Cr<sub>3</sub>Ge<sub>3</sub>WN<sub>5</sub> (P-62m, #189) by ML-r2SCAN (remark: without LO-TO splitting) => highest zone-center phonon 726 cm-1